Machine-learning estimates, not calculations

With ML-estimated HSE06, we obtain for a silicon antisite on the carbon site complexed with a magnesium-for-silicon substitution in 4H-silicon carbide a binding energy E_b (Fermi energy at mid-gap, positive = bound) of 0.3 eV.

With surrogate HSE06, we obtain for a silicon-for-hafnium substitution complexed with a silver-for-hafnium substitution in m-hafnium oxide (remark: shallow levels aren't counted) a (0/-) acceptor level above the valence band of 0.92 eV.

With ML-HSE06, we obtain for a copper interstitial complexed with a manganese-for-gallium substitution in wurtzite gallium nitride (remark: shallow levels aren't counted) a (2+/+) double donor level above the valence band of 0.39 eV.

With ML-predicted HSE06, we obtain for a copper interstitial complexed with a vacant aluminum site in alpha-alumina a binding energy E_b ((Va_Al-Cu_i)^{•} from Va_Al′ + Cu_i^{••}, positive = bound) of 3.64 eV.